Properties predicted by machine learning for materials that may not exist

We ran ML-r²SCAN+rVV10 and HSE06 on BaCu2O4 (C2/m) and found that its electronic polarisability is 14 Å³ per formula unit.
When RbCsSiTe3 (P-1) is calculated with ML-r²SCAN+rVV10, the estimated least direct gap with spin-orbit coupling is 1.5 eV.
When Ca2Hf6Zn3 (P-62m) is calculated with ML-r2SCAN, the lowest plasmon is 14 eV.
We ran ML-r²SCAN+U shifted to the HSE06 gap on Y2ThTiZn2Sb6S24 (Cc) and found that its onset of direct absorption at 1 per μm is 2.0 eV.